{"compound": "HgNiTiO4", "space_group": "Imma", "method": "ML-r2SCAN meta-GGA", "CBM effective mass [mₑ]": 0.44}
{"compound": "La6FeNb3O18", "space_group": "P321", "method": "ML-r2SCAN+U", "CBM effective mass [mₑ]": 17.0}
{"compound": "Ge2S3F", "space_group": "R3", "method": "ML-r2SCAN+rVV10", "CBM effective mass [mₑ]": 0.90}
{"compound": "Al4In5PS12", "space_group": "P63cm", "method": "ML-r2SCAN+rVV10", "CBM effective mass [mₑ]": 0.38}
{"compound": "AgAu2PS4", "space_group": "P1", "method": "ML-r2SCAN meta-GGA", "CBM effective mass [mₑ]": 0.46}
{"compound": "K7Sn3H19", "space_group": "Pm-3m", "method": "ML-r2SCAN meta-GGA", "CBM effective mass [mₑ]": 0.52}
{"compound": "KTiI4", "space_group": "P2/m", "method": "ML-r2SCAN+U+rVV10", "CBM effective mass [mₑ]": 7.1}
{"compound": "CaAl2O4", "space_group": "Imma", "method": "ML-r2SCAN+U", "CBM effective mass [mₑ]": 0.44}